Estimated by a model fitted to DFT

## LiPd(10-10) (P-6m2)/ScTe(10-10) (P63/mmc) interface
surrogate r2SCAN+rVV10 results
interfacial work of separation: 1.35 J/m^2

## Ir(111) on MgAl2O4(001) (spinel structure)
surrogate r2SCAN+rVV10 results
remark: this method failed a lab check: a work of adhesion's change between two substrates
interfacial work of separation: 0.9 J/m^2

## SrPd2(100) (Fd-3m)/HfH2(101) (I4/mmm) interface
surrogate r2SCAN+rVV10 results
interfacial work of separation: 2.3 J/m^2

## Hf(10-11) (P63/mmc)/FeAs2(010) (Pnnm) interface
surrogate r2SCAN+rVV10 results
remark: this method failed a lab check: work of separation
interfacial work of separation: 3.35 J/m^2